rhombohedral Ta$_7$Pd$_6$ (R$\bar{3}$m) / ML-r2SCAN meta-GGA / shear modulus: 93 GPa
monoclinic C$_5$H$_9$ClO$_2$PbAs (P2$_1$) / ML-r2SCAN+rVV10 / predicted band gap: 3.91 eV
trigonal Mg$_4$V$_2$O$_9$ (0001) surface (P$\bar{3}$c1) / ML-r2SCAN meta-GGA / surface energy: 1.05 J/m²
orthorhombic Ta$_3$VNi$_2$ (Fmm2) / ML-r2SCAN meta-GGA / predicted band gap: 0.00 eV
cubic TiSn$_6$O$_8$ (F$\bar{4}$3m) / ML-r2SCAN meta-GGA / electron effective mass: 0.72 electron masses
MgS$_{0.75}$Se$_{0.125}$Te$_{0.125}$/Si heterojunction, strained to AlP (001) / ML-HSE06 + SOC (remark: this method failed a lab check) / electron barrier from the first layer into the second: -0.41 eV
Y2ZnGe10 (P3m1) / ML-r2SCAN meta-GGA / plasma frequency: 2.45 eV
rhombohedral BeCoS$_2$ (R3m) / ML-r2SCAN meta-GGA / formation energy: -0.80 eV per atom
orthorhombic Ac$_3$Mg$_2$Au$_3$Pt (111) surface (Amm2) / ML-RPBE / adsorption energy of Cl by RPBE: -2.43 eV
orthorhombic RbPO$_3$ (Cmce) / ML-r2SCAN meta-GGA / predicted band gap: 5.63 eV
monoclinic CaTa$_2$N$_2$ (100) surface (Cm) / ML-r2SCAN meta-GGA / surface energy: 1.59 J/m²
amorphous S27Si9Te64 / ML-r2SCAN+D3 (remark: a learned potential made the glass) / formation energy: -0.05 eV/atom